(100)-oriented Co1 Mn1 N2 Sr1 surface in Pc
functional: ML-RPBE
RPBE ΔE_ads(*N): 0.54 eV